# Output of a DFT surrogate (not simulated directly)

[ML-r2SCAN] BeGeO3 [P63cm]: hole effective mass m_p* = 3.3 m0
[ML-r²SCAN+rVV10 with HSE06 band edges] R-3m MgCN2(01-12) on P42/mnm SnO2(100): VBO (MgCN2 − SnO2) = 1.86 eV